Surrogate-model predictions

ML-r2SCAN+rVV10 run on P21/c Pb2O3(100) on Fddd Ag2SO4(011) finished: interfacial work of separation = 1.24 J m⁻²
ML-r2SCAN+rVV10 run on film of cubic SrHg(111) on trigonal AlPO4(0001) (remark: this method failed a lab check: work of separation) finished: interfacial work of separation = 1.93 J m⁻²
ML-r2SCAN+rVV10 run on Immm Nb3B4(001) on Pnma TlF3(101) (remark: this method failed a lab check: work of separation) finished: interfacial work of separation = 6.44 J m⁻²
ML-r2SCAN+rVV10 run on film of hexagonal Ho(10-10) on ZrSi2-type HfGe2(001) finished: interfacial work of separation = 2.94 J m⁻²